- magnesium aluminum nitride (Mg<sub>3</sub>AlN<sub>3</sub>) (space group P2<sub>1</sub>, no. 4): ML-r²SCAN + spin-orbit coupling conduction spin splitting coefficient α 0.0368 eV Å